* amorphous B44Fe11Mo17W28: ML-r2SCAN (remark: a learned potential made the glass) energy of formation ΔEf 0.0 eV per atom
* amorphous Ga23Si11Se66: ML-r2SCAN+rVV10 (remark: a learned potential made the glass) energy of formation ΔEf -0.5 eV per atom
* amorphous Ga2O3/In2O3-doped TiO2 (16.3 mol% Ga2O3 and 4.2 mol% In2O3): ML-r2SCAN+rVV10 (remark: a learned potential made the glass) energy of formation ΔEf -2.9 eV per atom
* amorphous Al2O3-MgO-SiO2-Y2O3 (34.5 mol% MgO, 21.6 mol% SiO2 and 3.6 mol% Y2O3, balance Al2O3): ML-r2SCAN+rVV10 (remark: a learned potential made the glass) energy of formation ΔEf -3.2 eV per atom
* amorphous ZrO2-SiO2-B2O3 (25.7 mol% SiO2 and 7 mol% B2O3, balance ZrO2): ML-r2SCAN+rVV10 (remark: a learned potential made the glass) energy of formation ΔEf -3.3 eV per atom
* amorphous SrO-GeO2-SnO2-In2O3 (14.8 mol% GeO2, 14.8 mol% SnO2 and 5.8 mol% In2O3, balance SrO): ML-r2SCAN+rVV10 (remark: a learned potential made the glass) energy of formation ΔEf -2.5 eV per atom
* amorphous Ga56N36O8 (3.077 g/cc): ML-r2SCAN+rVV10 (remark: a learned potential made the glass) energy of formation ΔEf -0.5 eV per atom
* amorphous Si0.58C0.42 (2.324 g/cc): ML-r2SCAN+rVV10 (remark: a learned potential made the glass) energy of formation ΔEf 0.3 eV per atom